Approximate values from a learned model for possibly hypothetical materials:

ML-r2SCAN gives orthorhombic Mg5Cu6Sn (#65) a reflectance (λ = 633 nm) of 70.9 %. ML-r2SCAN predicts that tetragonal Fe4CoSn (#85) has a reflectance (λ = 633 nm) of 56.6 %.